Q: What does ML-r2SCAN give for BaPt₂Ge in Pnma?
A: The quasi-static Q_LSPR (−ε1/ε2) at 633 nm is 0.04.

Q: What does ML-r2SCAN give for Ca₆Au₅Te in Immm?
A: The quasi-static Q_LSPR (−ε1/ε2) at 633 nm is 0.60.

Task: estimate the ML-r2SCAN result for LaSc₂Pd in P4/mmm.
Answer: quasi-static Q_LSPR (−ε1/ε2) at 633 nm 0.36

Q: What does ML-r2SCAN give for CaNiZn₂ in Cmcm?
A: The quasi-static Q_LSPR (−ε1/ε2) at 633 nm is 0.72.

Task: estimate the ML-r2SCAN result for Lu₆V₆C₃N₅ in Pmm2.
Answer: quasi-static Q_LSPR (−ε1/ε2) at 633 nm 0.00

Task: estimate the ML-r2SCAN result for Sc₄Pd₂NaIn in R3̄m.
Answer: quasi-static Q_LSPR (−ε1/ε2) at 633 nm 0.12

Task: estimate the ML-r2SCAN result for NiPt₃Cu₂ in P3̄m1.
Answer: quasi-static Q_LSPR (−ε1/ε2) at 633 nm 0.66

Q: What does ML-r2SCAN give for Al₆Ni₃MoPt₂ in P3̄m1?
A: The quasi-static Q_LSPR (−ε1/ε2) at 633 nm is 0.10.

Q: What does ML-r2SCAN give for Se2RhGa6 in C2/m?
A: The quasi-static Q_LSPR (−ε1/ε2) at 633 nm is 0.01.

Q: What does ML-r2SCAN give for Sr₂Au₃In₆ in P6̄2m?
A: The quasi-static Q_LSPR (−ε1/ε2) at 633 nm is 0.31.

Q: What does ML-r2SCAN give for PdGa₄Al₅ in Pmmm?
A: The quasi-static Q_LSPR (−ε1/ε2) at 633 nm is 1.46.

Task: estimate the ML-r2SCAN result for Rh₂PtCu₂As₂ in C2/m.
Answer: quasi-static Q_LSPR (−ε1/ε2) at 633 nm 0.07